# Properties predicted by machine learning for possibly hypothetical materials (not calculations)

[ML-r²SCAN shifted to the HSE06 gap] PtAc2CuO6 (space group P4mm, No. 99): refractive index at 589 nm = 2.79